Neural-network predictions for materials that may not exist (not calculations).

When As2Bi4Cu3O14 [#2] is calculated with ML-r2SCAN, the hole eff. mass is 9.4 m_0.
When Nb2Se3(10-1) [P2_1/m]/BaSnF6(10-10) [R-3] is calculated with ML-r2SCAN+rVV10 (remark: this method failed a lab check), the work of interfacial separation is 0.33 J/m2.
When OS2SbY [#5] is calculated with ML-r2SCAN, the effective mass of electrons is 0.36 m_0.
When Ga3GeMgP5 [#122] is calculated with ML-r2SCAN, the formation energy per atom is -0.46 eV per atom.
When NbO6Sr2Tl [#225] is calculated with ML-r2SCAN, the formation energy per atom is -2.54 eV per atom.
We ran ML-HSE06 on CaH3K [#221] and found that its optical permittivity ε_opt is 2.90.
We ran ML-DD-RSH-CAM on a N vacancy (V_{N}) in ordered Hf0.5Zr0.5Cd0.5Hg0.5N2 [#2] (remark: further charges may be stable) and found that its trap level E_t − E_v (0/−) is 2.09 eV.
When Si0.71875Ge0.28125/Si on Si0.5Ge0.5(110) is calculated with ML-HSE06 + SOC (remark: this method failed a lab check), the valence band discontinuity ΔE_v (positive if higher in Si0.71875Ge0.28125) is 0.15 eV.
When Ba6CuPd [#163] is calculated with ML-r2SCAN, the Drude plasma frequency is 1.59 eV.
When MgO4SiTl2 [#7] is calculated with ML-r2SCAN, the rigidity modulus is 16.9 GPa.
We ran ML-r2SCAN on Bi3Ru3Si4 [#229] and found that its rigidity modulus is 68 GPa.
When single-layer SnS supported on Rh(110) is calculated with ML-r2SCAN+rVV10 with HSE06 band edges (remark: this method failed a lab check), the n-type barrier height is 0.74 eV.
When Rb3Sc3In4Bi4O22 [P-1] is calculated with ML-r2SCAN, the ε_∞ (r2SCAN) is 4.20.
When a Ni dopant on a Mg site (Ni_{Mg}) in MgO3Ti [#148] is calculated with ML-r2SCAN with HSE06 band edges (remark: further charges may be stable), the trap level E_t − E_v (+/0) is 1.49 eV.
We ran ML-r2SCAN with HSE06's shift on Ta-Al-O glass (cation ratio Ta:Al = 56:44) (remark: a learned potential made the glass; this method failed a lab check) and found that its estimated Tauc gap energy E_T is 4.87 eV.
When SiO2 with a crystalline MoTaN2 overlayer is calculated with ML-r2SCAN (remark: a learned potential made the glass), the ideal work of separation with unrelaxed surfaces is 0.70 J/m2.